Surrogate-model predictions

We ran ML-HSE06 on Al4Zn3SiAg2S12 in P41 and found that its estimated bandgap is 3.47 eV. When MnMgF4 in P42/nmc is calculated with ML-GW (G0W0 from r²SCAN), the estimated bandgap is 7.42 eV. We ran ML-HSE06 on AgPN2 in I-42d and found that its estimated bandgap is 3.39 eV. We ran ML-HSE06 on Co5Li3Rb4Cs6F28 in P1 and found that its estimated bandgap is 3.89 eV. When CrP2F in Cmcm is calculated with ML-HSE06, the estimated bandgap is 0.00 eV. We ran ML-HSE06 on C20H26MnN4O12S2 in P-1 and found that its estimated bandgap is 2.75 eV. When Ag3ZnF6 in P21/c is calculated with ML-HSE06, the estimated bandgap is 1.67 eV. We ran ML-HSE06 on InZn4KO6 in R-3m and found that its estimated bandgap is 2.77 eV. We ran ML-HSE06+D3 on Sc2MnS4 in Cmmm and found that its estimated bandgap is 1.76 eV. We ran ML-HSE06 on Bi3Ba4LiO12 in Im-3m and found that its estimated bandgap is 1.95 eV. When ScTmSr2Te5 in Cmc21 is calculated with ML-HSE06 (remark: 4f levels left out), the estimated bandgap is 1.39 eV. We ran ML-HSE06 on BiInTi4O11 in C2/c and found that its estimated bandgap is 3.64 eV.